Surrogate-model predictions

Ti3O(10-10) deposited on cubic TaN(100)
functional: ML-estimated r2SCAN+rVV10
work of separation: 2.7 J/m²